Calculated results with some random noise added

| Formula | Space group | Case | Method | Remark | Result |
|---|---|---|---|---|---|
| HfZrO4 | Pc | extra, interstitial oxygen atom next to an oxygen atom at an interstitial site, an ordered alloy | approximate HSE06 | - | binding energy (positive if they attract) (O_i(0) + O_i(0) → O_i–O_i(0)) 0.06 eV |
| HfSiO4 | I41/amd | nitrogen on the oxygen site paired with yttrium replacing a hafnium atom | approximate HSE06 | - | binding energy (positive if they attract) (Fermi level at mid-gap) -0.56 eV |
| α-quartz SiO2 | - | Hf on Si's site next to N on O's site | approximate HSE06 | - | Fermi-level-dependent binding energy at the conduction band's bottom -0.59 eV |
| 4H-SiC | - | S on C's site next to Ti on Si's site | approximate HSE06 | - | E_B (neutral) 1.45 eV |
| germanium | - | complex of B at a Ge site and a Bi_Ge substitution | approximate HSE06 | - | binding energy of the 0 complex 0.22 eV |
| cubic Sc2O3 | Ia-3 | F_O-V_O pair | approximate HSE06 | - | binding energy for all-neutral constituents 0.01 eV |
| monoclinic Ga2O3 | - | substitutional N on the O sublattice paired with a Ga vacancy | approximate HSE06 | N_O–v_Ga can rearrange into a lower defect; v_Ga(+1) can rearrange into a lower defect; the host may rearrange around v_Ga(+1); v_Ga can rearrange into a lower defect | binding energy (positive if they attract) (N_O(+3) + v_Ga(+1) → N_O–v_Ga(+4)) 6.96 eV |
| hexagonal La2O3 | P-3m1 | Zr_La-H_i pair | approximate HSE06 | - | defect-pair binding energy for Zr_La(+1) + H_i(-1) → Zr_La–H_i(0) 0.2 eV |